# Output of a DFT surrogate for materials that may not exist

Calculations on ZnMgGe₂As₄ (I-4, #82) with ML-r²SCAN+rVV10 yield a predicted bandgap energy of 0.83 eV. With ML-r²SCAN, we obtain for Al₃Cu₃Ti₂ (P2/m, #10) a predicted bandgap energy of 0.00 eV. Calculations on RbZr2OTe2 (Amm2) with ML-r²SCAN+rVV10 yield a predicted bandgap energy of 0.00 eV. With ML-r²SCAN+rVV10, we obtain for C₁₁H₁₃BrN₂O₂ (P2₁, #4) a predicted bandgap energy of 3.51 eV. With ML-r²SCAN, we obtain for Ga₄Rh₂Li₃ (P-3m1, #164) a predicted bandgap energy of 0.00 eV. Calculations on GaZnPTe (P3m1, #156) with ML-r²SCAN+rVV10 yield a predicted bandgap energy of 0.68 eV. Calculations on Sc12Ir11Pt3 (P4/mmm) with ML-r²SCAN yield a predicted bandgap energy of 0.00 eV. Calculations on Zr3VRh2 (P4/mmm) with ML-r²SCAN yield a predicted bandgap energy of 0.00 eV. Calculations on Sr₈Zn₂Ga₃Te₂Au₂ (P6/mmm, #191) with ML-r²SCAN+rVV10 yield a predicted bandgap energy of 0.00 eV. Calculations on Zr5BSb3Rh8 (R-3m) with ML-r²SCAN yield a predicted bandgap energy of 0.00 eV. With ML-r²SCAN, we obtain for AgIn₂ScSr₂Se₇ (Cmcm, #63) a predicted bandgap energy of 0.98 eV. Calculations on SnCu₃O₅ (P2₁/c, #14) with ML-r²SCANh yield a predicted bandgap energy of 2.06 eV. Calculations on La6NdPd4O6 (P-6m2) with ML-r²SCAN (remark: 4f levels left out) yield a predicted bandgap energy of 0.00 eV. With ML-r²SCAN, we obtain for MgTi4O9 (C2/m) a predicted bandgap energy of 3.08 eV. Calculations on C9H14N2O2S (P-1) with ML-r²SCAN+rVV10 yield a predicted bandgap energy of 3.60 eV. Calculations on Tl₂Sb₂O₉P₂ (Pbcn, #60) with ML-r²SCAN yield a predicted bandgap energy of 3.33 eV. With ML-r²SCAN, we obtain for BiPt₂Y₅ (I4/mcm, #140) a predicted bandgap energy of 0.00 eV. With ML-r²SCAN, we obtain for IrAl₆CaO₁₂ (R-3, #148) a predicted bandgap energy of 0.38 eV. With ML-r²SCAN, we obtain for IrNiSb₂ (P-3m1, #164) a predicted bandgap energy of 0.00 eV. Calculations on TiSc₆Mg₃HfTe₁₆ (C2, #5) with ML-r²SCAN+rVV10 yield a predicted bandgap energy of 0.39 eV. With ML-r²SCAN, we obtain for Pt₃Y₂La₂ (P-4, #81) a predicted bandgap energy of 0.00 eV. With ML-r²SCAN+rVV10, we obtain for Sc₂K₂Sb₂O (I4/mmm, #139) a predicted bandgap energy of 0.00 eV. Calculations on ZnPdZr₆ (I4/mmm, #139) with ML-r²SCAN yield a predicted bandgap energy of 0.00 eV. Calculations on 6H-Ru₂YBa₃O₉ with ML-r²SCANh yield a predicted bandgap energy of 1.33 eV.